Estimates, from a fitted model

Columns: ML-estimated elastic constant C11 [GPa]; ML-estimated compression modulus [gigapascals]; ML-estimated highest phonon frequency [cm-1]; ML-estimated enthalpy of formation from the elements [eV/atom]
Ho2Ti1.6Sn0.4O7 = 329 193 790 -3.48
Zn0.592Mn0.148Fe0.18Mg0.08Al2O4 = 292 212 810 -3.07
P1.97As0.03WO7 = 152 70 1200 -2.26
Ni3.04Al0.748In0.132Ta0.08 = 234 181 340 -0.36
Ru4C = 476 318 520 0.07
KRbI2 (Fm-3m) = 25.7 11.4 100 -1.70
Fe0.5Mn0.5 = 192 136 260 -0.03
Li0.3Cs0.7F = 45.1 26.9 310 -2.96